Sr₂Zn₂P₃ (C2/m) was studied in ML-r2SCAN+rVV10, where its mean electron mass equals 0.4 electron masses.
Within ML-DFT-r2SCAN, AgMgSiO₂(BO₃) (P6₅) is found to have a predicted band gap of 2.8 eV.
Within ML-r2SCAN and r2SCAN+rVV10, HfSnTe₃ (Pnma) is found to have a static permittivity of 24.
Within ML-r2SCAN+rVV10, a Sc₃BiP(111) slab (Pm3̄m) is found to have a work function of 3.9 eV.
melt-quenched amorphous SiAlLaON (29.4 at.% Si, 5.6 at.% Al, 5.2 at.% La, 29.3 at.% O and 30.5 at.% N) was studied in ML-DFT-r2SCAN (remark: a learned potential made the glass), where its static dielectric constant equals 10.
Within ML-DFT-r2SCAN, a CdIn₄P₄Se(112̄0) slab (R3m) is found to have an ionization potential of 5.5 eV.
MgS/Al0.625Ga0.375As on Cd0.625Mg0.375S(110) was studied in ML-HSE06+SOC (remark: this method failed a lab check), where its electron barrier from the first layer into the second equals -0.1 eV.
Within ML-DFT-HSE06, amorphous Al57Si38Ta5 oxide (remark: a learned potential made the glass) is found to have a predicted gap with tail states of 5.5 eV.
Zn2TiTe4 (I-4) was studied in ML-r2SCAN+rVV10, where its bulk modulus equals 33 GPa.
AuRhGe₂ (Pmn2₁) was studied in ML-DFT (LDA), where its predicted band gap equals 0.0 eV.
Within ML-DFT-r2SCAN, PaMoS₃ (Pnma) is found to have an energy of formation of -1.4 eV per atom.
Within ML-DFT-r2SCAN, Zr₁₄Ta₃Sb₁₀ (I4̄m2) is found to have a predicted band gap of 0.0 eV.